Machine-learning estimates for known or invented materials (not first-principles results)

La4ZnTe3 in Cmmm by ML-r2SCAN+rVV10 => interband contribution to ε_2 at 1.25 eV 14.8
Y5ScRh6 in Cmmm, No. 65 by ML-r²SCAN => interband contribution to ε_2 at 1.25 eV 20.1
Hg2Tl7 in P-3m1, No. 164 by ML-r²SCAN => interband contribution to ε_2 at 1.25 eV 23.2
CrEuO3 in Pm-3m, No. 221 by ML-r2SCAN+U => interband contribution to ε_2 at 1.25 eV 1.14
HfSnTe4Ga2 in P-6m2, No. 187 by ML-r²SCAN => interband contribution to ε_2 at 1.25 eV 8.5
Mg21Zr3Sn7Ge in I213, No. 199 by ML-r²SCAN => interband contribution to ε_2 at 1.25 eV 35.8
TaRuIrGe in I-4m2 by ML-r²SCAN => interband contribution to ε_2 at 1.25 eV 23.4
Co2PdP in I4/m by ML-r²SCAN => interband contribution to ε_2 at 1.25 eV 34.2
CoTe3 in Cmcm, No. 63 by ML-r2SCAN+rVV10 => interband contribution to ε_2 at 1.25 eV 25.0
SrYMg4 in F-43m, No. 216 by ML-r²SCAN => interband contribution to ε_2 at 1.25 eV 19.3
Sr2Ir4Al3 in Cmce, No. 64 by ML-r²SCAN => interband contribution to ε_2 at 1.25 eV 31.1
TaPdB in Cmcm, No. 63 by ML-r²SCAN => interband contribution to ε_2 at 1.25 eV 25.9
Gd2Co2I in P63/mmc, No. 194 by ML-r²SCAN => interband contribution to ε_2 at 1.25 eV 13.8
La2InSi in P21/m by ML-r²SCAN => interband contribution to ε_2 at 1.25 eV 18.4
Nb2Si3As in P31m, No. 157 by ML-r²SCAN => interband contribution to ε_2 at 1.25 eV 17.5
V5SiN2 in I4/mcm, No. 140 by ML-r²SCAN => interband contribution to ε_2 at 1.25 eV 37.8
Zr2AlZn in P63/mmc, No. 194 by ML-r²SCAN => interband contribution to ε_2 at 1.25 eV 24.9
Co2BiP in P63/mmc, No. 194 by ML-r²SCAN => interband contribution to ε_2 at 1.25 eV 27.2
Ni6CdCu in Pmmn, No. 59 by ML-r²SCAN => interband contribution to ε_2 at 1.25 eV 32.5
IrNiAu4 in R3 by ML-r²SCAN => interband contribution to ε_2 at 1.25 eV 42.9
In21Ga6Sn2Rh3 in Pm-3n, No. 223 by ML-r²SCAN => interband contribution to ε_2 at 1.25 eV 57.0
TbNiIn in P-62m, No. 189 by ML-r²SCAN => interband contribution to ε_2 at 1.25 eV 21.7
Sr12La2Eu4Mg3Au9 in P-4m2, No. 115 by ML-r²SCAN => interband contribution to ε_2 at 1.25 eV 22.4
YSc3C2S2 in P3m1, No. 156 by ML-r²SCAN => interband contribution to ε_2 at 1.25 eV 5.44